compound  space group  functional  separation of the two highest valence bands in the VBM spin channel [eV]
Na3Ca2US6  C2/m, monoclinic  ML-r²SCAN+rVV10  0.609
K2US3  P21/m  ML-r²SCAN+rVV10  0.022
HfZnV(AsO<sub>4</sub>)<sub>3</sub>  R3c  ML-r2SCAN meta-GGA  0.001
CoVO3  Imma  ML-r²SCAN+U  0.008
BaNa2MgV2Cl12  P-1  ML-r²SCAN+U+rVV10  0.013
NaAgMnBr<sub>4</sub>  Imma  ML-r²SCAN+U+rVV10  0.017
CaCo<sub>2</sub>SbAsO<sub>8</sub>  R3  ML-r²SCAN+U  0.012
GdCaPO  R-3m  ML-r2SCAN meta-GGA  0.008
Cs<sub>4</sub>Cr<sub>4</sub>S<sub>7</sub>O  P2<sub>1</sub>/c  ML-r²SCAN+rVV10  0.000
Li<sub>4</sub>CoPdO<sub>6</sub>  C2  ML-r2SCAN meta-GGA  0.133
Mn<sub>2</sub>MgF<sub>6</sub>  C2/m  ML-r²SCAN+U+rVV10  0.045
Na<sub>2</sub>MnCl<sub>6</sub>  R-3  ML-r²SCAN+U+rVV10  0.011
Cs<sub>3</sub>Co<sub>2</sub>Cl<sub>7</sub>  C2  ML-r²SCAN+U  0.007
BaCr2RuSe3O3  Cm  ML-r²SCAN+U  0.255
MnAg<sub>2</sub>Sn<sub>2</sub>F<sub>8</sub>  Pmmm  ML-r²SCAN+U  0.086
LiNiP3O9  R3  ML-r²SCAN+U  0.003
AcZnPuO<sub>6</sub>  P312  ML-r²SCAN+U  0.083
RbAgNpCl<sub>6</sub>  P-31c  ML-r²SCAN+rVV10  0.000
Na<sub>9</sub>GdC<sub>4</sub>S<sub>12</sub>  C2  ML-r2SCAN meta-GGA  0.009
Si<sub>3</sub>Mn<sub>5</sub>O<sub>4</sub>(GaO<sub>3</sub>)<sub>4</sub>  P1  ML-r²SCAN+U  0.075
Bi<sub>28</sub>Mo<sub>2</sub>O<sub>47</sub>  P1  ML-r²SCAN+U  0.185
MgMoO<sub>3</sub>  C2/m  ML-r²SCAN+U  0.066
BaMnNpO<sub>5</sub>  C2/c  ML-r²SCAN+U  0.166
Ba<sub>15</sub>Ni<sub>4</sub>MoO<sub>21</sub>  P2<sub>1</sub>/m  ML-r²SCAN+U  0.007